Surrogate-model predictions

Crystal  Functional  Remark  Result
P63mc CdBr2(0001) on R-3m SrZrN2(10-14)  ML-predicted r2SCAN+rVV10  -  work per unit area to separate the interface into two free surfaces 0.47 J/m²
Pm-3m VRh3(110) on Cmcm TiSi2(021)  ML-predicted r2SCAN+rVV10  -  work per unit area to separate the interface into two free surfaces 4.95 J/m²
V3Sb (111) [Pm-3n]/LaPb3 (100) [Pm-3m] stack  ML-predicted r2SCAN+rVV10  -  work per unit area to separate the interface into two free surfaces 2.19 J/m²
P63/mmc Ru(10-11) on P-3m1 ThCu2P2(10-11)  ML-predicted r2SCAN+rVV10  this method failed a lab check: work of separation  work per unit area to separate the interface into two free surfaces 3.08 J/m²
Hf (10-10) [P63/mmc]/TaRu (101) [P4/mmm] stack  ML-predicted r2SCAN+rVV10  -  work per unit area to separate the interface into two free surfaces 4.37 J/m²
WSi2 (101) with a Rh (001) overlayer  ML-predicted r2SCAN+rVV10  this method has passed no lab check, and failed one on pairs that react  reversible work per unit area to separate the interface into two free surfaces 5.03 J/m²
NdHg (110) [Pm-3m]/GaSb (110) [F-43m] stack  ML-predicted r2SCAN+rVV10  this method failed a lab check: work of separation  work per unit area to separate the interface into two free surfaces 1.36 J/m²
Pm-3m ScAl3(111) on R-3m PtCoO2(0001)  ML-predicted r2SCAN+rVV10  -  work per unit area to separate the interface into two free surfaces 6.77 J/m²
MoO2 (101) [P42/mnm]/Hf2S (0001) [P63/mmc] stack  ML-predicted r2SCAN+rVV10  -  work per unit area to separate the interface into two free surfaces 4.34 J/m²
P63mc MoN(11-20) on Pna21 CdP2(110)  ML-predicted r2SCAN+rVV10  this method failed a lab check: work of separation  work per unit area to separate the interface into two free surfaces 1.96 J/m²
Mo2B (101) [I4/mcm]/BaCu2O2 (001) [I41/amd] stack  ML-predicted r2SCAN+rVV10  this method failed a lab check: work of separation  work per unit area to separate the interface into two free surfaces 2.39 J/m²
Sr2Si (100) [Pnma]/ZnSiN2 (010) [Pna21] stack  ML-predicted r2SCAN+rVV10  -  work per unit area to separate the interface into two free surfaces 1.73 J/m²
Y2SiO5 (001) with an AgMg (110) overlayer  ML-predicted r2SCAN+rVV10  this method failed a lab check: a work of adhesion's change between two substrates  reversible work per unit area to separate the interface into two free surfaces 0.94 J/m²
I4/mmm Pt2Si(101) on Fddd TiSi2(001)  ML-predicted r2SCAN+rVV10  -  work per unit area to separate the interface into two free surfaces 3.33 J/m²
GaF3 (10-14) [R-3c]/Sr4As2O (001) [I4/mmm] stack  ML-predicted r2SCAN+rVV10  -  work per unit area to separate the interface into two free surfaces 1.26 J/m²
C2/m NbTe2(20-1) on I4/mmm HfH2(101)  ML-predicted r2SCAN+rVV10  -  work per unit area to separate the interface into two free surfaces 0.93 J/m²
TiSi2 (111) [Fddd]/BaZnF4 (110) [Cmc21] stack  ML-predicted r2SCAN+rVV10  this method failed a lab check: work of separation  work per unit area to separate the interface into two free surfaces 0.73 J/m²
Be (10-11) [P63/mmc]/MgSiAs2 (001) [I-42d] stack  ML-predicted r2SCAN+rVV10  this method failed a lab check: work of separation  work per unit area to separate the interface into two free surfaces 1.71 J/m²
PtIn2 (111) [Fm-3m]/Ti3AlC2 (0001) [P63/mmc] stack  ML-predicted r2SCAN+rVV10  -  work per unit area to separate the interface into two free surfaces 2.92 J/m²
Fm-3m ThSe(100) on Fm-3m TbAs(100)  ML-predicted r2SCAN+rVV10  -  work per unit area to separate the interface into two free surfaces 1.47 J/m²
Hf3Si2 (100) [P4/mbm]/GeS (001) [Pnma] stack  ML-predicted r2SCAN+rVV10  this method failed a lab check: work of separation  work per unit area to separate the interface into two free surfaces 2.71 J/m²
Bi2GeTe4 (0001) [R-3m]/SrSe (100) [Fm-3m] stack  ML-predicted r2SCAN+rVV10  -  work per unit area to separate the interface into two free surfaces 0.3 J/m²
CuAu3 (100) [Pm-3m]/AlP (110) [F-43m] stack  ML-predicted r2SCAN+rVV10  this method failed a lab check: work of separation  work per unit area to separate the interface into two free surfaces 1.81 J/m²
La2O2S (0001) [P-3m1]/PbBr2 (100) [Pnma] stack  ML-predicted r2SCAN+rVV10  -  work per unit area to separate the interface into two free surfaces 0.31 J/m²
C (111) [Fd-3m]/HgCdTe2 (100) [P-4m2] [zincblende (110)] stack  ML-predicted r2SCAN+rVV10  -  work per unit area to separate the interface into two free surfaces 1.39 J/m²
R-3m Bi4Se3(0001) on P4/mmm MnIr(112)  ML-predicted r2SCAN+rVV10  -  work per unit area to separate the interface into two free surfaces 1.9 J/m²
P63/mmc Tm(10-10) on Pm-3m Fe4N(111)  ML-predicted r2SCAN+rVV10  -  work per unit area to separate the interface into two free surfaces 3.63 J/m²
CoSi (100) [P213]/SrNb4O6 (001) [P4/mmm] stack  ML-predicted r2SCAN+rVV10  -  work per unit area to separate the interface into two free surfaces 1.77 J/m²
YI3 (0001) [R-3]/BiI3 (0001) [R-3] stack  ML-predicted r2SCAN+rVV10  -  work per unit area to separate the interface into two free surfaces 0.2 J/m²
Ti6Ge5 (010) [Ibam]/LaNi2 (100) [Fd-3m] stack  ML-predicted r2SCAN+rVV10  -  work per unit area to separate the interface into two free surfaces 2.78 J/m²
Ba5Ta4O15 (0001) [P-3m1]/CaSnO3 (0001) [R-3] stack  ML-predicted r2SCAN+rVV10  -  work per unit area to separate the interface into two free surfaces 1.91 J/m²
Pt3Sn(111) on MgCO3(10−14) (calcite structure)  ML-predicted r2SCAN+rVV10  this method failed a lab check: a work of adhesion's change between two substrates  reversible work per unit area to separate the interface into two free surfaces 0.5 J/m²